Machine-learning estimates, not calculations

compound, theory, remark, result
monoclinic Ni₃Sn₄(100) grown on trigonal Ta₂N(101̄0), ML-predicted r2SCAN+rVV10, -, interface separation energy 3.53 J/m^2
cubic LiGa(110) grown on monoclinic CuAl(112̄), ML-predicted r2SCAN+rVV10, -, interface separation energy 2.03 J/m^2
Cmcm ZrSi2(010) on P4/mbm RbAlF4(001), ML-predicted r2SCAN+rVV10, this method failed a lab check: work of separation, interface separation energy 0.25 J/m^2
hexagonal YSi₂(112̄0) grown on hexagonal Mg(0001), ML-predicted r2SCAN+rVV10, -, interface separation energy 1.26 J/m^2
interface between Ga(010) and Nb-terminated aluminium diboride-structured NbB₂(0001), ML-predicted r2SCAN+rVV10, "this method has passed no lab check, and failed one on pairs that react", work of interfacial separation per unit area 3.87 J/m^2
Fd-3m MgIn2S4(100) on R-3m KLaO2(10-14), ML-predicted r2SCAN+rVV10, -, interface separation energy 0.7 J/m^2
cubic TiRe(100) grown on orthorhombic LaBO₃(101), ML-predicted r2SCAN+rVV10, this method failed a lab check: work of separation, interface separation energy 1.36 J/m^2
hexagonal BaAg₅(101̄0) grown on hexagonal Os(101̄0), ML-predicted r2SCAN+rVV10, -, interface separation energy 2.59 J/m^2
trigonal TiTe₂(0001) grown on orthorhombic ZrSi(001), ML-predicted r2SCAN+rVV10, -, interface separation energy 1.07 J/m^2
cubic Ni(100) grown on tetragonal AgYTe₂(101), ML-predicted r2SCAN+rVV10, this method failed a lab check: work of separation, interface separation energy 2 J/m^2
tetragonal AlGaAs₂(112) [zincblende (110)] grown on rhombohedral RbLaO₂(101̄4), ML-predicted r2SCAN+rVV10, -, interface separation energy 0.45 J/m^2
cubic ScB₁₂(110) grown on tetragonal Rb₂HgO₂(001), ML-predicted r2SCAN+rVV10, this method failed a lab check: work of separation, interface separation energy 0.66 J/m^2